# Approximate values from a learned model (not first-principles results)

We ran ML-r2SCAN+rVV10 with HSE06 band edges on Cu(111)/zircon-structured HfSiO4(101) and found that its Φ_Bn is 3.84 eV. When TiAl(101)/X1 oxyorthosilicate-structured La2SiO5(−101) is calculated with ML-r2SCAN+rVV10 with HSE06 band edges, the Φ_Bn is 1.96 eV. When Tl(0001) on Li3PO4(010) (lithiophosphate structure) is calculated with ML-r2SCAN+rVV10 with HSE06 band edges, the Φ_Bn is 4.08 eV. When Ru(0001) on SrO-ended SrTiO3(001) (cubic perovskite structure) is calculated with ML-r2SCAN+rVV10 with HSE06 band edges, the Φ_Bn is 1.31 eV. We ran ML-r2SCAN+rVV10 with HSE06 band edges on Ta(110) on La2O3(0001) (A-type sesquioxide structure) and found that its Φ_Bn is 1.10 eV. When Re(0001) on Sr-ended SrZrO3(101) (orthorhombic perovskite structure) is calculated with ML-r2SCAN+rVV10 with HSE06 band edges, the Φ_Bn is 1.68 eV. When Pb(111)/pseudobrookite-structured Ta3N5(110) is calculated with ML-r2SCAN+rVV10 with HSE06 band edges, the Φ_Bn is 0.28 eV. We ran ML-r2SCAN+rVV10 with HSE06 band edges on Ru(0001)/orthorhombic perovskite-structured CaSnO3(001) and found that its Φ_Bn is 0.74 eV. When V(110)/rutile-structured SnO2(101) is calculated with ML-r2SCAN+rVV10 with HSE06 band edges, the Φ_Bn is -0.31 eV. We ran ML-r2SCAN+rVV10 with HSE06 band edges on Ti(0001) on KMgF3(110) (cubic perovskite structure) and found that its Φ_Bn is 2.60 eV. We ran ML-r2SCAN+rVV10 with HSE06 band edges on Pb(111) on BeAl2O4(101) (olivine structure) and found that its Φ_Bn is 4.52 eV. We ran ML-r2SCAN+rVV10 with HSE06 band edges on V(110)/scheelite-structured SrMoO4(001) and found that its Φ_Bn is 0.68 eV. When Ag(111)/sinoite-structured Si2N2O(110) is calculated with ML-r2SCAN+rVV10 with HSE06 band edges, the Φ_Bn is 4.32 eV. When Ag(111) on Zr-ended CaZrO3(010) (orthorhombic perovskite structure) is calculated with ML-r2SCAN+rVV10 with HSE06 band edges, the Φ_Bn is 2.34 eV. We ran ML-r2SCAN+rVV10 with HSE06 band edges on W(110) on C(111) (diamond structure) and found that its Φ_Bn is 4.05 eV. When Zn(0001)/TiO2(100) (rutile type) is calculated with ML-r2SCAN+rVV10 with HSE06 band edges, the Φ_Bn is 0.31 eV.